an ML model of a dielectric-dependent hybrid + spin-orbit coupling gives the junction between SrHf0.75Ti0.25O3 and BiYO3, pseudomorphic on Sr0.5Ca0.5SnO3(001) (remark: this method failed a lab check) a valence band offset (SrHf0.75Ti0.25O3 relative to BiYO3) of -1.41 eV.
an ML model of a dielectric-dependent hybrid + spin-orbit coupling gives the junction between PbZr0.25Ti0.75O3 and Ba0.5Sr0.5ZrO3, pseudomorphic on LaScO3(001) (remark: this method failed a lab check) a valence band offset (PbZr0.25Ti0.75O3 relative to Ba0.5Sr0.5ZrO3) of 1.38 eV.
an ML model of a dielectric-dependent hybrid + spin-orbit coupling gives β-AlGaO3/β-AlIn0.25Ga0.75O3 on β-Ga2O3(−201) (remark: this method failed a lab check) a valence band offset (β-AlGaO3 relative to β-AlIn0.25Ga0.75O3) of -0.14 eV.
an ML model of a dielectric-dependent hybrid + spin-orbit coupling gives Sr0.5Pb0.5Hf0.75Sn0.25O3/LaInO3 on KTaO3(001) (remark: this method failed a lab check) a valence band offset (Sr0.5Pb0.5Hf0.75Sn0.25O3 relative to LaInO3) of 0.46 eV.
an ML model of a dielectric-dependent hybrid + spin-orbit coupling gives the junction between β-(Al0.25Ga0.75)2O3 and β-(Al0.625Ga0.375)2O3, pseudomorphic on β-In0.25Ga1.75O3(010) (remark: this method failed a lab check) a valence band offset (β-Al0.5Ga1.5O3 relative to β-Al1.25Ga0.75O3) of 0.15 eV.
an ML model of a dielectric-dependent hybrid + spin-orbit coupling predicts that the junction between β-Al0.25In0.5Ga1.25O3 and β-Al0.75In0.5Ga0.75O3, pseudomorphic on β-In0.5Ga1.5O3(001) (remark: this method failed a lab check) has a valence band offset (β-Al0.25In0.5Ga1.25O3 relative to β-Al0.75In0.5Ga0.75O3) of 0.10 eV.
an ML model of a dielectric-dependent hybrid + spin-orbit coupling gives the junction between SrHfO3 and CaZrO3, pseudomorphic on SrZr0.25Ti0.75O3(001) (remark: this method failed a lab check) a valence band offset (SrHfO3 relative to CaZrO3) of -0.05 eV.
an ML model of a dielectric-dependent hybrid + spin-orbit coupling predicts that Sr0.5Pb0.5TiO3/Sr0.5Pb0.5Sn0.75Ge0.25O3 on GdScO3(001) (remark: this method failed a lab check) has a valence band offset (Sr0.5Pb0.5TiO3 relative to Sr0.5Pb0.5Sn0.75Ge0.25O3) of 0.50 eV.
an ML model of a dielectric-dependent hybrid + spin-orbit coupling gives the junction between β-(In0.25Ga0.75)2O3 and β-(Al0.75In0.25)2O3, pseudomorphic on β-Al0.5Ga1.5O3(−201) (remark: this method failed a lab check) a valence band offset (β-In0.5Ga1.5O3 relative to β-Al1.5In0.5O3) of 0.39 eV.
an ML model of a dielectric-dependent hybrid + spin-orbit coupling gives Ca0.5Pb0.5SnO3/BaSnO3 on K0.5Ag0.5NbO3(001) (remark: this method failed a lab check) a valence band offset (Ca0.5Pb0.5SnO3 relative to BaSnO3) of 1.38 eV.
an ML model of a dielectric-dependent hybrid + spin-orbit coupling predicts that NaTa0.75Nb0.25O3/Sr0.5Pb0.5TiO3 on SrTiO3(001) (remark: this method failed a lab check) has a valence band offset (NaTa0.75Nb0.25O3 relative to Sr0.5Pb0.5TiO3) of -1.37 eV.
an ML model of a dielectric-dependent hybrid + spin-orbit coupling predicts that CaHf0.25Ti0.75O3/Sr0.5Pb0.5ZrO3 on LaGaO3(001) (remark: this method failed a lab check) has a valence band offset (CaHf0.25Ti0.75O3 relative to Sr0.5Pb0.5ZrO3) of -1.19 eV.
an ML model of a dielectric-dependent hybrid + spin-orbit coupling gives β-Al2O3/β-Al0.25In0.25Ga1.5O3 on β-AlIn0.5Ga0.5O3(010) (remark: this method failed a lab check) a valence band offset (β-Al2O3 relative to β-Al0.25In0.25Ga1.5O3) of -0.15 eV.
an ML model of a dielectric-dependent hybrid + spin-orbit coupling gives the junction between Sr0.5Pb0.5HfO3 and K0.5Na0.5TaO3, pseudomorphic on Ca0.5Pb0.5HfO3(001) (remark: this method failed a lab check) a valence band offset (Sr0.5Pb0.5HfO3 relative to K0.5Na0.5TaO3) of 0.83 eV.
an ML model of a dielectric-dependent hybrid + spin-orbit coupling gives the junction between K0.5Ag0.5TaO3 and SrGeO3, pseudomorphic on LaGa0.25Sc0.75O3(001) (remark: this method failed a lab check) a valence band offset (K0.5Ag0.5TaO3 relative to SrGeO3) of -0.10 eV.
an ML model of a dielectric-dependent hybrid + spin-orbit coupling predicts that the junction between Ca0.5Pb0.5TiO3 and KTa0.5Nb0.5O3, pseudomorphic on GdScO3(001) (remark: this method failed a lab check) has a valence band offset (Ca0.5Pb0.5TiO3 relative to KTa0.5Nb0.5O3) of 1.27 eV.
an ML model of a dielectric-dependent hybrid + spin-orbit coupling predicts that the junction between SrHfO3 and LaSc0.5Y0.5O3, pseudomorphic on NaSbS3(001) (remark: this method failed a lab check) has a valence band offset (SrHfO3 relative to LaSc0.5Y0.5O3) of -0.49 eV.
an ML model of a dielectric-dependent hybrid + spin-orbit coupling predicts that the junction between β-(Al0.75In0.25)2O3 and β-Al0.5In0.25Ga1.25O3, pseudomorphic on β-Ga2O3(−201) (remark: this method failed a lab check) has a valence band offset (β-Al1.5In0.5O3 relative to β-Al0.5In0.25Ga1.25O3) of -0.21 eV.
an ML model of a dielectric-dependent hybrid + spin-orbit coupling gives La0.5Y0.5Al0.5Ga0.5O3/BiScO3 on SrTiO3(001) (remark: this method failed a lab check) a valence band offset (La0.5Y0.5Al0.5Ga0.5O3 relative to BiScO3) of -1.23 eV.
an ML model of a dielectric-dependent hybrid + spin-orbit coupling predicts that the junction between β-(Al0.625Ga0.375)2O3 and β-(Al0.75In0.25)2O3, pseudomorphic on β-Al0.75Ga1.25O3(−201) (remark: this method failed a lab check) has a valence band offset (β-Al1.25Ga0.75O3 relative to β-Al1.5In0.5O3) of -0.32 eV.
an ML model of a dielectric-dependent hybrid + spin-orbit coupling predicts that the junction between β-AlGaO3 and β-Al0.75In0.5Ga0.75O3, pseudomorphic on β-In0.25Ga1.75O3(−201) (remark: this method failed a lab check) has a valence band offset (β-AlGaO3 relative to β-Al0.75In0.5Ga0.75O3) of -0.35 eV.
an ML model of a dielectric-dependent hybrid + spin-orbit coupling predicts that the junction between Ba0.5Pb0.5Hf0.75Ti0.25O3 and LaAl0.5Sc0.5O3, pseudomorphic on KNb0.25Sb0.75O3(001) (remark: this method failed a lab check) has a valence band offset (Ba0.5Pb0.5Hf0.75Ti0.25O3 relative to LaAl0.5Sc0.5O3) of 0.76 eV.
an ML model of a dielectric-dependent hybrid + spin-orbit coupling predicts that the junction between SrHf0.25Ti0.75O3 and SrTiO3, pseudomorphic on LaAl0.75Sc0.25O3(001) (remark: this method failed a lab check) has a valence band offset (SrHf0.25Ti0.75O3 relative to SrTiO3) of -0.26 eV.
an ML model of a dielectric-dependent hybrid + spin-orbit coupling predicts that β-Al1.25Ga0.75O3/β-Al1.5In0.5O3 on β-Al0.25Ga1.75O3(001) (remark: this method failed a lab check) has a valence band offset (β-Al1.25Ga0.75O3 relative to β-Al1.5In0.5O3) of 0.02 eV.